Surrogate-model predictions for real and hypothetical materials (not simulated directly):

- MgAlAsTe in R3m, at a temperature of 300 K: ML-r2SCAN+rVV10 lattice thermal conductivity κ_l in the absence of isotopic disorder 23.5 W/m-K
- Mn in Ta at 900 K: ML-r2SCAN free energy change per solute atom on segregation from the bulk to grain boundaries -0.69 eV
- ZnFeMoO6 in P312: ML-r2SCAN+U (remark: without LO-TO splitting) ω_max(Γ) 774 cm-1
- Zr3NbAl2 in P-3m1, neutral vacancy on the Zr sublattice, μ_Zr at the Zr-rich limit: ML-r2SCAN ΔE_f 2.45 eV
- CaCO3·H2O in Cmcm: ML-HSE06 predicted bandgap 6.58 eV
- iron-germanium-tellurium-selenium glass (21 at.% Fe, 21 at.% Ge, 33 at.% Te and 25 at.% Se): ML-r2SCAN+rVV10 (remark: a learned potential made the glass) modulus of elasticity in tension 26.4 GPa
- LaV3Se4 in Pm-3n: ML-r2SCAN predicted bandgap 0.00 eV
- Rb2TlAlO4 in I-4: ML-r2SCAN r2SCAN high-frequency relative permittivity 3.40
- Gd2MnFeO6 in P-4m2: ML-r2SCAN+U and HSE06 electronic dielectric constant 5.03
- Ca2Al2S5 in Ima2, Ca antisite on the Al site, defect formation energy minimized over growth conditions: ML-r2SCAN with HSE06 band edges (remark: further charges may be stable) formation energy for E_F in the middle of the band gap 0.47 eV
- SrMgZn2F8 in P-1: ML-r2SCAN bulk modulus B 65 GPa
- CaErTe2 in R-3m, (10-14) surface: ML-r2SCAN+rVV10 surface energy γ 0.52 J/m^2